Estimated by a model fitted to DFT

ML-r2SCAN+rVV10 gives cubic lanthanum(100) deposited on cubic barium telluride (100) (remark: this method failed a lab check: work of separation) an ideal work of separation of 0.8 J/m2.
ML-r2SCAN+rVV10 gives tetragonal MnIr(101) deposited on cubic boron arsenide (110) (remark: this method failed a lab check: work of separation) an ideal work of separation of 2.6 J/m2.